Values estimated by a neural network

Calculations on Sn2H3CPO3I2 [P212121] with ML-r2SCAN+rVV10 yield a mean atomic volume of 19.4 A^3/atom. With ML-r2SCAN, we obtain for CaPd2SiAs [I4mm] a mean atomic volume of 18.0 A^3/atom. With ML-r2SCAN+U, we obtain for Bi2Fe3O8 [P21/c] a mean atomic volume of 13.2 A^3/atom. Calculations on UV8Cr6P18 [Pmmn] with ML-r2SCAN yield a mean atomic volume of 14.3 A^3/atom. Calculations on ZrAlO2 [P21/m] with ML-r2SCAN+rVV10 yield a mean atomic volume of 12.5 A^3/atom. Calculations on Al2TlSnBi4 [P21/m] with ML-r2SCAN+rVV10 yield a mean atomic volume of 31.2 A^3/atom. Calculations on Fr2Cu3Zn(PO4)3F [P21/m] with ML-r2SCAN yield a mean atomic volume of 14.8 A^3/atom. With ML-r2SCAN+rVV10, we obtain for C12H12Cl2CuN8O8 [C2/m] a mean atomic volume of 10.02 A^3/atom.